ML estimates for known or invented materials.

V12Zr3Sb (space group Pmmm) by ML-r²SCAN → spin polarization at the Fermi level -1 %
orthorhombic Pt4Pd5Cu (space group #70) by ML-r²SCAN → interband contribution to ε2 at 1.5 eV 31.4
orthorhombic Y2AuRu3 (space group #65) by ML-r²SCAN → interband contribution to ε2 at 0.75 eV 50.8
tetragonal Ti3Co2Ni (space group #123) by ML-r²SCAN → σ_abs/V for a small spherical nanoparticle in water at λ = 400–700 nm 9.2 μm²/μm³
SrAl2Te2Se2 (space group I422) by ML-r2SCAN+rVV10 → energy offset between the first and second valence bands 0.133 eV
Be4Pd2Se5S (space group P-4m2), at 300 K by ML-r2SCAN+rVV10 → wavenumber below which vibrational modes carry 90% of the heat current 149 cm^-1
tetragonal CuGa2S4 (space group #121) by ML-r²SCAN → product of resistivity and mean free path 29.8 ×10⁻¹⁶ Ω m²
orthorhombic Ba4MnSi2N6 (space group #70) by ML-r²SCAN → transverse speed of sound 2.48 km/s
tetragonal RbGdMn3Fe2Si3Rh (space group #129) by ML-BEEF-vdW → largest site-resolved magnetic moment 7.0 μ_B
KSmTa2O7 (space group P4/mmm) by ML-r²SCAN → energy of formation including the spin-orbit interaction -3.23 eV per atom
tetragonal Ni4Nb4Rh (space group #139) by ML-r²SCAN → ħω_p (intraband, unscreened) 3.75 eV
tetragonal Mg4ZrAg (space group #123) by ML-r²SCAN → lowest plasmon energy 11.8 eV
Sc4Ag (space group I4/m) by ML-r²SCAN → reflectance at 633 nm 52.8 %
tetragonal HfNbSe (space group #139) by ML-r²SCAN → interband contribution to ε2 at 1.5 eV 16.7
triclinic Mn3VCr3InO16 (space group #1) by ML-r²SCAN → energy offset of the next same-spin conduction band 0.10 eV
Fr2MoCl6 (space group Fm-3m) by ML-r2SCAN+U+rVV10 → energy offset of the next same-spin conduction band 1.77 eV